At the ML-r2SCAN level, MgSO₄ (C2/m) shows a hole mass of 4.4 m_e.
At the ML-r2SCAN+D3 level, a-Sb–Te (44 at.% Sb and 56 at.% Te) (remark: a learned potential made the glass) shows an E_form of 0.01 eV per atom.